Rough figures, taken from calculations and perturbed at random.

With exchange and correlation described by approximate HSE06 + spin-orbit coupling, the energy of segregation from the bulk for S replacing Si in atomic layer 3 of the interface between amorphous Ti0.50(Si,Ge)0.50 and Si0.5Ge0.5 (site 3, coordinated to 4 Si, wide sample 6) is about -1.04 eV.
With the approximate r2SCAN meta-GGA functional, the minimum computed energy of the pair at 4.22 Å relative to the pair at its shortest separation (total charge +3) for a nearest-neighbor v_O–Ge_Y pair in cubic Y2O3 (Ia-3) works out to about 1.5 eV.
For Sn replacing Ga or In at the interface of In0.5Ga0.5As grown on InP(001) (incorporated dose: 1.43x10^14 at/cm2), the energy to transfer the dopant from the InP interior to the interface expected from approximate HSE06 hybrid DFT is -0.2 eV.
Entry for a nearest-neighbor Li_i–In_Ga pair in β-Ga2O3 (C2/m): approximate r2SCAN meta-GGA binding energy for In_Ga⁰ + Li_i⁺ → (In_Ga–Li_i)⁺ (positive = bound) = 0.21 eV.
In this work, the energy of segregation from the silicon interior to the interface for Si0.5Ge0.5 on (110) Si with Pb substitution for either Ge or Si at the interface (incorporated dose: 1.19x10^14 at/cm2) (remark: the alloy is an ordered stand-in) at the approximate r2SCAN meta-GGA level is about -0.01 eV.
Going by approximate HSE06 hybrid DFT, the binding energy for neutral defects (positive = bound) for a nearest-neighbor Y_Zr–Y_Zr pair in ZrSiO4 (I4_1/amd) should be 0.36 eV.
The energy of segregation from the bulk that approximate r2SCAN (Ansatz, unrelaxed) assigns to B for Si in plane 3 (site 1, with 4 Si as neighbours) at a contact of amorphous Ti0.50Si0.50 on Si, sample 27 is -0.8 eV.
Our approximate r2SCAN meta-GGA estimate of the E_bind of the vacancy-impurity complex (attractive if > 0) for vacancy-assisted diffusion of substitutional Si on Cu sites in Cu is 0.12 eV.
